Estimates, from a fitted model

# ML-estimated bandgap [eV]; ML-estimated melting point [K]
CsAg6Er3Te6S2: 1.17 1300
Fe0.8386Cr0.148Ta0.9934Rh0.02O4: 2.20 1800
magnesium zinc phosphide (Mg2.45Zn0.55P2): 1.94 1700
Li2Si0.3CdGe0.7S4: 3.28 1200
NiI1.98F0.02: 2.17 910
CsHgSbS3 (P2_1/c, monoclinic): 2.29 790
NaNd2HO3: 3.91 1700
yttrium aluminum nitride (Y0.09Al0.91N): 5.13 2300